ML-r2SCAN predicts that the interface between NbCr$_{2}$ and InAs(110) has an interface energy of 0.69 J/m².